A fitted model's guesses for materials that may not exist (not first-principles results)

Compound  Symmetry  Functional  Remark  Estimated absorption onset relative to the band gap [eV]
Ba2CeAg2Se5  C2/m  ML-r2SCAN+rVV10 shifted to the HSE06 gap  -  0.312
MgIrVO6  C2  ML-r2SCAN shifted to the HSE06 gap  -  0.051
BaNaB5O9  P21/c  ML-r2SCAN shifted to the HSE06 gap  -  0.510
HgGeS  P3m1  ML-r2SCAN+rVV10 shifted to the HSE06 gap  -  0.680
LaCaSrSbO6  P-1  ML-r2SCAN shifted to the HSE06 gap  -  0.426
DyCrSe3 (dysprosium chromium selenide)  Cmc21  ML-r2SCAN+rVV10 shifted to the HSE06 gap  4f levels left out  0.501
CsCoV2O7 (cesium cobalt vanadium oxide)  P21/c  ML-r2SCAN+U shifted to the HSE06 gap  -  0.061
CsKSnBr4 (cesium potassium tin bromide)  I4mm  ML-r2SCAN+rVV10 shifted to the HSE06 gap  -  0.000
C16H12Sr3N2O16  P-1  ML-r2SCAN+rVV10 shifted to the HSE06 gap  -  0.075
SrMg4Si2Ni2O13  P-1  ML-r2SCAN shifted to the HSE06 gap  -  0.096
LiMgInS3 (lithium magnesium indium sulfide)  Imm2  ML-r2SCAN+rVV10 shifted to the HSE06 gap  -  0.154
LaVP2O8  C2  ML-r2SCAN+U shifted to the HSE06 gap  -  0.514